Output of a DFT surrogate for real and hypothetical materials

Al(CO3)F in P-6 by ML-r²SCAN+rVV10 (remark: without LO-TO splitting) -> highest phonon wavenumber at q = 0 (without LO–TO splitting) 1563 cm-1
AgAuRu2 intermetallic in C2/c by ML-HSEsol (remark: without LO-TO splitting) -> highest phonon wavenumber at q = 0 (without LO–TO splitting) 261 cm-1
PtN2O7 in Pc by ML-PBE0 (remark: without LO-TO splitting) -> highest phonon wavenumber at q = 0 (without LO–TO splitting) 1544 cm-1
GeSiB2Bi4S13 in P21 by ML-HSE06 (remark: without LO-TO splitting) -> highest phonon wavenumber at q = 0 (without LO–TO splitting) 817 cm-1
bismuth nickel sulfide (Bi2NiS4) in R-3m by ML-r²SCAN+rVV10 (remark: without LO-TO splitting) -> highest phonon wavenumber at q = 0 (without LO–TO splitting) 291 cm-1
Ca3Zn2O2N2 in R-3m by ML-HSE06 (remark: without LO-TO splitting) -> highest phonon wavenumber at q = 0 (without LO–TO splitting) 636 cm-1
Zr6Cu15Si10Ni2Pd15 in F-43m by ML-r2SCAN (remark: without LO-TO splitting) -> highest phonon wavenumber at q = 0 (without LO–TO splitting) 371 cm-1
Sr2CuSe2F2 in P-4m2 by ML-r2SCAN (remark: without LO-TO splitting) -> highest phonon wavenumber at q = 0 (without LO–TO splitting) 309 cm-1